Machine-learning estimates, not calculations

[ML-estimated hybrid DFT (HSE06)] 3C-SiC, diffusion of silicon-site bismuth via silicon vacancies, charge state +3: migration barrier = 7.39 eV
[ML-DFT (r2SCAN)] monoclinic HfO₂, migration of the nitrogen interstitial, charge state -1: migration barrier = 1.85 eV